Output of a DFT surrogate (not first-principles results):

Crystal	Space group	System	Functional	Remark	E(0/-) - E_VBM [eV]
PbNb2Mo4S12	Pnnm	vanadium substitutional on Nb	ML-r2SCAN+rVV10 with HSE06 band edges	further charges may be stable	0.77